Note: every value here is a machine-learned estimate of the named method's result; none was calculated or measured. Some random noise has been added.

For the interfacial segregation energy (energy at the preferred interface site, taking the semiconductor interior as zero) for a single O interstitial where ScNiGa2 meets Si(001) (remark: an idealized interface), the estimated r2SCAN value is -0.6 eV.
Evaluating the segregation energy (dopant energy at the best interface site minus that inside the semiconductor) for a single Te atom replacing Si at the plane of contact between Ta2Si and SiGe(001) (remark: an idealized interface) with estimated r2SCAN gives -1.82 eV.
When Cu(001) on C-ended WC(0001) (tungsten carbide structure) with Cl at an areal density of 3.9 nm^-2 where the two meet (remark: not checked against measurements) is treated with estimated r2SCAN, the work of separation is about 1.8 J/m2.
The estimated r2SCAN prediction for the dopant segregation energy of a substitutional B atom in the interfacial region of VPt3 (relaxed from COD 2311011)/SiGe(001) (remark: an idealized interface) is 0.0 eV.
